## Im-3m Na(110) on P4/nmm BaHfN2(001)
ML-r²SCAN+rVV10 results
remark: this method failed a lab check
work of separation: 0.43 J/m²

## ML ZrNCl/ZrC(100) interface
ML-r²SCAN+rVV10 with HSE06 band edges results
remark: this method failed a lab check
electron barrier: 0.05 eV